According to ML-PBEsol, Ga5Mn9Sb10 (space group I4/mmm) has an intrinsic resistivity at 300 K of 70 μΩ-cm. According to ML-PBEsol, Eu4Yb (space group I4_1/amd) has an intrinsic resistivity at 300 K of 55 μΩ-cm. At the ML-r2SCAN level, Ba6Ca9Sb3N2 (space group P3m1) shows an intrinsic resistivity at 300 K of 84 μΩ-cm. According to ML-r2SCAN, MgNTi3 (space group Pm-3m) has an intrinsic resistivity at 300 K of 42 μΩ-cm. According to ML-r2SCAN, AlSi7Ti4 (space group I2_12_12_1) has an intrinsic resistivity at 300 K of 22 μΩ-cm. At the ML-PBEsol level, CMn3Nb3 (space group Fd-3m) shows an intrinsic resistivity at 300 K of 190 μΩ-cm. According to ML-PBEsol, Li2MgGe3 (space group Cmcm) has an intrinsic resistivity at 300 K of 26 μΩ-cm. At the ML-r2SCAN level, Ag2PbTe3 (space group P-3m1) shows an intrinsic resistivity at 300 K of 56 μΩ-cm. According to ML-PBEsol + spin-orbit coupling, CuPo6Ge2Sb2As3 (space group I41/amd) has an intrinsic resistivity at 300 K of 51 μΩ-cm. At the ML-r2SCAN level, SrGe4Cu5Zn4 (space group I4/mcm) shows an intrinsic resistivity at 300 K of 20 μΩ-cm. According to ML-PBEsol + spin-orbit coupling, AsGe2Ti (space group Immm) has an intrinsic resistivity at 300 K of 24 μΩ-cm. At the ML-r2SCAN level, Al2Fe2IrRu3 (space group I-4m2) shows an intrinsic resistivity at 300 K of 27 μΩ-cm.